Machine-learning estimates, not calculations

{"compound": "R32 Ni3S2(10-11) on R-3m KLaTe2(11-20)", "method": "ML-r2SCAN+rVV10", "remark": "this method failed a lab check: work of separation", "separation work [J/m2]": 0.75}
{"compound": "CuZn(110)/N-terminated ditantalum nitride (−12−11) (ε-Fe2N structure) interface", "method": "ML-r2SCAN+rVV10", "remark": "this method has passed no lab check, and failed one on pairs that react", "ideal work of separation (W_sep) [J/m2]": 2.64}
{"compound": "cubic germanium(110) covered by tetragonal bismuth oxytelluride (112)", "method": "ML-r2SCAN+rVV10", "separation work [J/m2]": 0.91}
{"compound": "Fm-3m Co2MnSi(111) on R-3m NaInSe2(10-11)", "method": "ML-r2SCAN+rVV10", "remark": "this method failed a lab check: work of separation", "separation work [J/m2]": 1.68}
{"compound": "P-4m2 AlInAs2(001) [zincblende (100)] on F-43m InP(100)", "method": "ML-r2SCAN+rVV10", "separation work [J/m2]": 1.73}
{"compound": "rhombohedral Ba3As2O8(0001) covered by hexagonal niobium nitride (10-10)", "method": "ML-r2SCAN+rVV10", "remark": "this method failed a lab check: work of separation", "separation work [J/m2]": 0.47}
{"compound": "hexagonal niobium nitride (10-10) covered by orthorhombic BaAg2(112)", "method": "ML-r2SCAN+rVV10", "separation work [J/m2]": 1.63}
{"compound": "Pmmn Cu3Sn(001) on I-42d MgGeAs2(110)", "method": "ML-r2SCAN+rVV10", "remark": "this method failed a lab check: work of separation", "separation work [J/m2]": 1.23}
{"compound": "P6/mmm LaZn5(0001) on P-31m Ta2N(0001)", "method": "ML-r2SCAN+rVV10", "separation work [J/m2]": 4.43}
{"compound": "cubic indium monotelluride (111) covered by orthorhombic tantalum monoboride (010)", "method": "ML-r2SCAN+rVV10", "separation work [J/m2]": 2.98}
{"compound": "trigonal tantalum hemicarbide (10-10) covered by orthorhombic iridium monosilicide (101)", "method": "ML-r2SCAN+rVV10", "separation work [J/m2]": 5.33}
{"compound": "tetragonal Cu2CdSiTe4(001) covered by cubic palladium(100)", "method": "ML-r2SCAN+rVV10", "remark": "this method failed a lab check: work of separation", "separation work [J/m2]": 2.23}
{"compound": "hexagonal vanadium diboride (10-11) covered by orthorhombic dinickel germanide (100)", "method": "ML-r2SCAN+rVV10", "separation work [J/m2]": 3.01}
{"compound": "P63/mmc Ti(10-11) on Pm-3m PrMg(100)", "method": "ML-r2SCAN+rVV10", "separation work [J/m2]": 2.58}
{"compound": "tetragonal copper indium diselenide (101) covered by tetragonal barium trisulfide (101)", "method": "ML-r2SCAN+rVV10", "separation work [J/m2]": 0.48}
{"compound": "tetragonal copper gallium sulfide (101) covered by titanium disilicide (010) [Fddd]", "method": "ML-r2SCAN+rVV10", "remark": "this method failed a lab check: work of separation", "separation work [J/m2]": 1.44}
{"compound": "orthorhombic strontium pyroniobate (010) covered by cubic LaPd3(100)", "method": "ML-r2SCAN+rVV10", "remark": "this method failed a lab check: work of separation", "separation work [J/m2]": 1.2}
{"compound": "orthorhombic disilicon dinitride oxide (110) covered by orthorhombic GeAsSe(001)", "method": "ML-r2SCAN+rVV10", "separation work [J/m2]": 0.69}
{"compound": "monoclinic lanthanum niobate (110) covered by tetragonal indium(001)", "method": "ML-r2SCAN+rVV10", "remark": "this method failed a lab check: work of separation", "separation work [J/m2]": 0.65}
{"compound": "hexagonal LiPd(10-10) covered by cubic niobium-tin(100)", "method": "ML-r2SCAN+rVV10", "separation work [J/m2]": 3.21}
{"compound": "cubic CuAu3(110) covered by orthorhombic YGe3(010)", "method": "ML-r2SCAN+rVV10", "separation work [J/m2]": 3.05}
{"compound": "hexagonal zinc oxide (0001)A covered by hexagonal samarium(0001)", "method": "ML-r2SCAN+rVV10", "remark": "this method failed a lab check: work of separation", "separation work [J/m2]": 3.63}
{"compound": "tetragonal barium molybdate (001) covered by monoclinic alumina(100)", "method": "ML-r2SCAN+rVV10", "separation work [J/m2]": 0.83}
{"compound": "cubic rubidium hydride (110) covered by tetragonal Ta5Ge3(110)", "method": "ML-r2SCAN+rVV10", "remark": "this method failed a lab check: work of separation", "separation work [J/m2]": 1.24}